Approximate values: calculated results with some random noise added.

For reference, the approximate r2SCAN+rVV10 unrelaxed work of separation for the 1L MoSSe (Se side down)/TiN(110) interface is 1.20 J/m².
The short answer is that the approximate HSE06 + spin-orbit coupling electron barrier from the first layer into the second for the interface of In0.75Ga0.25P with Cd0.0625Mg0.9375Se on a (110) GaAs0.625Sb0.375 substrate (remark: this method failed a lab check: barrier for electrons) is 0.62 eV.
Note that the approximate HSE06 energy relative to the main interface site (in place of Ga, in the interior of In0.5Ga0.5As) for substitutional Be on the Ga or In site at the In0.5Ga0.5As/InP(001) heterointerface (at a coverage of 1.43 × 10¹⁴ atoms cm⁻²) is 0.01 eV.
As for the Mo Σ5(310) grain boundary with substitutional S at the loose site in a 3-fold supercell, the segregation energy per defect with approximate r2SCAN comes out at -1.4 eV.
With exchange and correlation described by approximate r2SCAN, the top of the highest hop in which the guest moves for the tantalum–vacancy pair moving on the zirconium sublattice in ZrN (Fm-3m, rock-salt) is 4.37 eV.
In the case of B_i diffusion in TiO2 (P42/mnm, rutile, triply positive), the migration barrier (along [0 0 1]) from approximate r2SCAN is about 0.4 eV.
In the approximate r2SCAN+rVV10 with HSE06 band edges description of BiOCl on MoS2, the electron barrier from the lower sheet into the upper is -0.7 eV.
The short answer is that the approximate HSE06 + spin-orbit coupling hole barrier from the first layer into the second for the interface of Al0.25Ga0.75As with In0.5Ga0.5P on a (001) GaAs substrate is 0.5 eV.
For the In0.25Ga0.75N/GaN(0001) heterostructure with an interfacial N atom replaced by Sb (at a coverage of 2.85 × 10¹⁴ atoms cm⁻²), the partition energy (inside In0.25Ga0.75N less inside GaN) expected from approximate HSE06 is -0.40 eV.
Note on C substituting for Ge or Si at the Si0.75Ge0.25/Si(001) heterointerface (at a coverage of 1.69 × 10¹⁴ atoms cm⁻²) (remark: the alloy is an ordered stand-in): partition energy (inside Si0.75Ge0.25 less inside Si) with approximate HSE06 is about 0.08 eV.
If approximate HSE06 is used for C on S's site next to a vacancy of Mo in 2H-MoS2 (P63/mmc) (remark: C_S–v_Mo can rearrange into a lower defect), the resulting binding energy (positive if they attract) (between neutral defects) is about 2.79 eV.
The approximate HSE06 number for the migration barrier (in all three dimensions) of Hf_i diffusion in TiO2 (I41/amd, anatase, net charge +4) is about 2.1 eV.
Question: For Pb in place of Ge or Si at the interface of Si0.75Ge0.25 on Si(001) (1.69×10¹⁴ per cm²) (remark: the alloy is an ordered stand-in), what is the partition energy (inside Si0.75Ge0.25 less inside Si) in approximate HSE06? Answer: -0.03 eV.
With approximate HSE06 + spin-orbit coupling, the hole barrier from the first layer into the second for the interface of Al0.8125Ga0.1875As with ZnSe on a (110) GaAs substrate is 0.5 eV.
Density functional theory with approximate HSE06 puts the energy relative to the main interface site (in place of Ga, in the interior of GaAs) for substitutional Be on the Al or Ga site at the Al0.25Ga0.75As/GaAs(001) heterointerface (at a coverage of 1.56 × 10¹⁴ atoms cm⁻²) at -0.05 eV.
When a complex of an oxygen interstitial defect and a silicon antisite on the nitrogen site (O_i–Si_N) in β-Si3N4 (remark: Si_N–O_i can rearrange into a lower defect) is treated with approximate HSE06, the metastable transition level below conduction band (-2/-3) is about 1.4 eV.
The short answer is that the approximate HSE06 + spin-orbit coupling shift of the electron barrier for Se substituting for Si in the film (site 1, 4 Ti and 3 Si neighbors) of the amorphous Ti0.50Si0.50/Si contact (wide sample 1) is about -0.03 eV.
